Estimates for ideal, clean interfaces

cubic ScPt3 (111)/hexagonal Ti (10-11) was studied in ML-r²SCAN+rVV10, where its work of separation per unit area equals 4.83 J/m^2. P4/mmm Ba2Nb5O9(001) on Fm-3m Ir(100) was studied in ML-r²SCAN+rVV10, where its work of separation per unit area equals 2.67 J/m^2. Within ML-r²SCAN+rVV10, Pm-3n W(100) on Pm-3n Mo3Si(100) is found to have a work of separation per unit area of 6.53 J/m^2. Within ML-r²SCAN+rVV10, orthorhombic LaGaO3 (001)/orthorhombic ZnAs (010) is found to have a work of separation per unit area of 1.07 J/m^2. Within ML-r²SCAN+rVV10, monoclinic Ti8Se3 (001)/cubic HfRu (110) is found to have a work of separation per unit area of 3.28 J/m^2. Within ML-r²SCAN+rVV10, monoclinic MoTe2 (001)/tetragonal MgF2 (101) (remark: this method failed a lab check: work of separation) is found to have a work of separation per unit area of 0.22 J/m^2. tetragonal Ni2B (101)/B1 LiF (100) was studied in ML-r²SCAN+rVV10 (remark: this method failed a lab check: work of separation), where its work of separation per unit area equals 0.49 J/m^2. Within ML-r²SCAN+rVV10, Ce (001) on Ti-ended Ti5Si3 (0001) (Mn5Si3 type) (remark: this method has passed no lab check, and failed one on pairs that react) is found to have an interface separation energy of 2.71 J/m^2. Within ML-r²SCAN+rVV10, orthorhombic RuB2 (001)/hexagonal Ti (10-11) is found to have a work of separation per unit area of 5.61 J/m^2. Within ML-r²SCAN+rVV10, Pm-3m Ti3AlC(100) on P63/mmc AuSn(10-10) is found to have a work of separation per unit area of 2.33 J/m^2. cubic PtSn2 (111)/monoclinic Ga2Se3 (010) was studied in ML-r²SCAN+rVV10 (remark: this method failed a lab check: work of separation), where its work of separation per unit area equals 0.64 J/m^2. Within ML-r²SCAN+rVV10, antifluorite Rh2P (111)/tetragonal Mn2Au (001) is found to have a work of separation per unit area of 3.18 J/m^2. B2 NdZn (100)/orthorhombic HfGeTe4 (010) was studied in ML-r²SCAN+rVV10 (remark: this method failed a lab check: work of separation), where its work of separation per unit area equals 1.64 J/m^2. hexagonal SrPd5 (10-10)/cubic LiZn (111) was studied in ML-r²SCAN+rVV10, where its work of separation per unit area equals 3.02 J/m^2. Fm-3m Na2O(111) on P-3m1 Pd3P2S8(0001) was studied in ML-r²SCAN+rVV10, where its work of separation per unit area equals 0.31 J/m^2. Within ML-r²SCAN+rVV10, ε-Ni3N (0001)/Cu3Au-type HfIr3 (110) is found to have a work of separation per unit area of 4.82 J/m^2. Within ML-r²SCAN+rVV10, rhombohedral B (11-20)/TiO2 (100) [P42/mnm] is found to have a work of separation per unit area of 1.48 J/m^2. Within ML-r²SCAN+rVV10, hexagonal VP (10-10)/hexagonal LaGa2 (0001) is found to have a work of separation per unit area of 2.26 J/m^2. Within ML-r²SCAN+rVV10, trigonal Ag2F (10-10)/monoclinic Ta2O5 (100) (remark: this method failed a lab check: work of separation) is found to have a work of separation per unit area of 1.24 J/m^2. cubic YbHg (110)/cubic ScAl3 (110) was studied in ML-r²SCAN+rVV10, where its work of separation per unit area equals 2.04 J/m^2. Within ML-r²SCAN+rVV10, hexagonal NbN (10-12)/tetragonal Mo2N (100) is found to have a work of separation per unit area of 4.05 J/m^2. Within ML-r²SCAN+rVV10, α-Ti3AlC2 (0001)/cubic ScPd3 (110) is found to have a work of separation per unit area of 4.37 J/m^2. P-6m2 MoC(10-11) on Pm-3m VIr3(100) was studied in ML-r²SCAN+rVV10, where its work of separation per unit area equals 5.16 J/m^2. Within ML-r²SCAN+rVV10, B2 LiTl (110)/cubic Ta3Al2C (100) is found to have a work of separation per unit area of 2.14 J/m^2.